Output of a DFT surrogate (not calculations):

Rh(001) on BaO(110) by ML-r²SCAN+rVV10 with HSE06 band edges → electron barrier height 1.01 eV
K2Cd3F8 (#51) by ML-r²SCAN (remark: without LO-TO splitting) → highest Γ-point phonon frequency 429 cm⁻¹
In0.3125Al0.3125Ga0.375As0.3125P0.6875/In0.625Al0.25Ga0.125P on GaAs0.875P0.125(001) by ML-HSE06 + spin-orbit coupling (remark: this method failed a lab check) → conduction band offset ΔEc (positive if lower in the first layer) -0.04 eV
BeGeAsSb (#24), antimony vacancy, in the growth that favours it most by ML-r²SCAN with HSE06 band edges (remark: further charges may be stable) → formation energy with the Fermi level at midgap 1.92 eV
SrCuSeF (#129), fluorine vacancy by ML-HSE06 (remark: further charges may be stable) → (0/1+) donor level above the valence band 1.78 eV
LiSr15Cu8Mo8O48 (#1) by ML-r²SCAN+U → estimated E_gap 0.69 eV
Sn3Ta/a-HfO2 by ML-r²SCAN (remark: a learned potential made the glass; this method failed a lab check) → effective work function (EWF) 4.27 eV
K2O2 (#71) by ML-r²SCAN+rVV10 → hole eff. mass 3.7 m_e
KV4O8 (#12) by ML-r²SCAN+U → heat of formation -2.47 eV per atom
amorphous Te47N36Nb17 by ML-r²SCAN (remark: a learned potential made the glass) → density ρ 5.26 g/cm³
Bi2O2(CN2) (#164), (0001) surface, from the bulk band edges by ML-HSE06 → IP 6.03 eV
C8H9N3O2S2 (#2), (0 0 1) surface, from the bulk band edges by ML-HSE06 → IP 6.01 eV
Sb(0001) on Zr-ended CaZrO3(010) by ML-r²SCAN+rVV10 (remark: this method failed a lab check) → W_sep 0.43 J m⁻²
Ag(001) on MgTiO3(10−14) by ML-r²SCAN+rVV10 with HSE06 band edges → electron barrier height 1.08 eV
amorphous Nb83Al13La4 oxide by ML-r²SCAN+rVV10 (remark: a learned potential made the glass) → Young's modulus (Y) 69 GPa
Y4ZrRh5 (#123) by ML-r²SCAN → B0 124 GPa